# Surrogate-model predictions for materials that may not exist

Mg3Fe2Ir12Rh3 (R3m) | ML-r2SCAN | spin polarisation at the Fermi level: -2 %
Ca2SnO4 (Imma) | ML-r2SCAN | polaron-renormalized electron effective mass: 0.52 mₑ
In2Sr6F (Fm-3m, No. 225) | ML-r2SCAN | daylight transmittance of a 10 nm film: 34.0 %
SnZr2La (Cmcm, No. 63) | ML-PBEsol | net magnetization: 0.001 μB per atom
ZrYAgSe4 (Imma, No. 74) | ML-r2SCAN+rVV10 and r2SCAN | Frohlich coupling strength for holes: 1.02
As2Se3(010) on top of orthorhombic SrZrO3(010), coincidence cell 2 | ML-r2SCAN+rVV10 with HSE06 band edges | conduction band offset ΔEc (positive if lower in the substrate): -2.19 eV
Gd12SnSi4S28 (P1) | ML-r2SCAN | electron effective mass mn* (density of states): 4.3 mₑ
Sc3Pt2Al (P4/mmm) | ML-r2SCAN | 33 component of the elastic stiffness tensor in Voigt notation: 153 GPa
P-43m Cu3TaS4(110) on Pnma YCuS2(100) | ML-r2SCAN+rVV10 | shortest nearest-neighbour distance across the interface: 2.17 Å
amorphous 62.2SiO2-26.7SrO-11.1La2O3 (mol%) | ML-r2SCAN+rVV10 (remark: a learned potential made the glass) | cation coordination number (mean): 5.35
C18H12ClCu2N4O2 (Ama2, No. 40) | ML-r2SCAN+rVV10 | estimated direct-gap volume deformation potential aV: 0.04 eV
Nb2NaSi6NO (P63/mmc, No. 194) | ML-r2SCAN | ρλ along the worst axis: 163 ×10⁻¹⁶ Ω m²
Al3Ni2Ag5 (Cmcm, No. 63), neutral Vac_Al, in the aluminum-rich limit | ML-r2SCAN | total magnetic moment change ΔM: 0.00 μB
Zn7CdSe8 (F-43m, No. 216), neutral Vac_Se, in the selenium-rich limit | ML-r2SCAN | total magnetic moment change ΔM: 0.00 μB
MoBa2O3F4 (Cc, No. 9) | ML-r2SCAN | 66 component of the elastic stiffness tensor in Voigt notation: 28.7 GPa
LaPoCl (P4/nmm) | ML-r2SCAN+rVV10 shifted to the HSE06 gap | direct absorption edge (α = 10 μm⁻¹): 2.35 eV
Rh6SrGe (R-3m, No. 166) | ML-r2SCAN | imaginary part of the interband dielectric function at 1.5 eV: 35.6
Pna21 ZnCl2(100) on C2/m As2Te3(001) | ML-r2SCAN+rVV10 | shortest nearest-neighbour distance across the interface: 2.57 Å
TiLa4Se3 (Cmmm, No. 65) | ML-r2SCAN+rVV10 | 44 component of the elastic stiffness tensor in Voigt notation: 35.5 GPa
CrBiP2O8 (P21/m, No. 11) | ML-r2SCAN+U | vibrational Helmholtz free energy at 200 K: 80.1 meV atom⁻¹
YTl2NaBr6 (P21/c, No. 14) | ML-r2SCAN+rVV10 shifted to the HSE06 gap | Abbe number Vd: 22.4
Cu2CoGeAs3 (P-1, No. 2) | ML-r2SCAN+rVV10 | imaginary part of the interband dielectric function at 1.25 eV: 27.1
barium aluminum pentafluoride (Pbcm, No. 57) | ML-r2SCAN | zero-point energy correction: 56.5 meV atom⁻¹
ZrAg2SbTe4 (P2/m, No. 10) | ML-r2SCAN+rVV10 | universal elastic anisotropy (AU): 1.29
RbMo3Br3Cl4 (Cm) | ML-r2SCAN | non-SOC r2SCAN band gap: 2.90 eV
hafnium(IV) oxide (P-3m1, No. 164), H_i, growth conditions most conducive to defect formation | ML-r2SCAN with HSE06 band edges (remark: further charges may be stable) | E_form at the VBM (q = -1): 5.81 eV
Hf3Zr3NiBi2 (P-62m) | ML-r2SCAN | imaginary part of the interband dielectric function at 1 eV: 28.0
MnGeB2O6 (R-3, No. 148) | ML-r2SCAN+U | magnetic energy difference ΔE = E_other − EFM (lowest-energy other order): -3 meV per magnetic atom
PtIrMn4La2 (Amm2, No. 38) | ML-r2SCAN | plasma frequency along the direction where it is highest: 2.47 eV
(NH4)2MoSe4 (Pnma) | ML-r2SCAN+rVV10 shifted to the HSE06 gap | direct absorption edge (α = 10 μm⁻¹): 2.20 eV
C16H10AgFN2O4 (Pc, No. 7) | ML-r2SCAN+rVV10 | estimated dE_g/d ln V: 1.39 eV
AuAgMg2 (Pmmm, No. 47) | ML-r2SCAN | ρλ along the worst axis: 10.9 ×10⁻¹⁶ Ω m²